Estimated by a model fitted to DFT

- monoclinic ZrO2 (space group #14), Cu–Cl complex (Cu_i–Cl_O): ML-estimated HSE06 hybrid DFT binding energy (positive if they attract) (Cl_O(0) + Cu_i(-1) → Cl_O–Cu_i(-1)) 0.69 eV
- rutile TiO2 (space group #136), complex formed by interstitial vanadium and interstitial N: estimated HSE06 hybrid DFT (remark: shallow levels aren't counted) transition level above valence band (+1/0) 2.67 eV
- MgO, Li–Nb complex (Li_i–Nb_Mg): estimated HSE06 hybrid DFT binding energy (positive if they attract) (Nb_Mg(0) + Li_i(+1) + e⁻ → Nb_Mg–Li_i(0)) 0.6 eV
- hexagonal La2O3, Sr–Mg complex (Sr_La–Mg_La): estimated HSE06 hybrid DFT binding energy (positive if they attract) (between neutral defects) 0.77 eV
- SiC (space group #186), interstitial As (As_i) diffusion, 4H, +3 charge state: ML-r2SCAN meta-GGA migration barrier 2.55 eV
- 2H-MoS2, vacancy–Y complex (V_Mo–Y_Mo): ML-predicted HSE06 hybrid DFT binding energy (positive if they attract) (Y_Mo(-2) + v_Mo(-1) → Y_Mo–v_Mo(-3)) 0.81 eV
- h-BN (space group #194), Sb–Al complex (Sb_B–Al_B): ML-HSE06 hybrid DFT binding energy (positive if they attract) (Al_B(0) + Sb_B(+1) → Al_B–Sb_B(+1)) 0.38 eV
- α-quartz SiO2, vacancy–Sc complex (V_Si–Sc_Si): ML-estimated HSE06 hybrid DFT (remark: shallow levels aren't counted) transition level above valence band (-3/-5) 6.27 eV
- Si, complex formed by interstitial vanadium and a Ti substitutional: ML-HSE06 hybrid DFT binding energy (positive if they attract) (Ti_Si(0) + vanadium_i(+2) → Ti_Si–vanadium_i(+2)) 0.43 eV
- diamond-cubic Ge (space group Fd-3m), Al on Ge's site next to Au on Ge's site: ML-estimated HSE06 hybrid DFT (remark: shallow levels aren't counted) transition level above valence band (-1/-2) 0.47 eV
- cubic Y2O3, Cl–vacancy complex (Cl_i–V_Y): surrogate HSE06 hybrid DFT (remark: shallow levels aren't counted) transition level below conduction band (-1/-2) 3.6 eV
- β-Si3N4, Y–Na complex (Y_Si–Na_Si): ML-predicted HSE06 hybrid DFT binding energy (positive if they attract) (between neutral defects) 1.3 eV
- GaN, Ni–Sc complex (Ni_i–Sc_Ga): ML-HSE06 hybrid DFT binding energy (positive if they attract) (Fermi level at the valence band's top) 0.25 eV
- rhombohedral perovskite LaAlO3, Mo–Ga complex (Mo_La–Ga_La): ML-estimated HSE06 hybrid DFT binding energy (positive if they attract) (Ga_La(-2) + Mo_La(-1) → Ga_La–Mo_La(-3)) 0.47 eV
- Sc2O3 (space group #206), interstitial W (W_i) diffusion, bixbyite, +3 charge state: ML-estimated r2SCAN meta-GGA migration barrier 2.33 eV
- CdTe, In–B complex (In_Cd–B_Cd): surrogate HSE06 hybrid DFT binding energy (positive if they attract) (B_Cd(+1) + In_Cd(+1) → B_Cd–In_Cd(+2)) -0.16 eV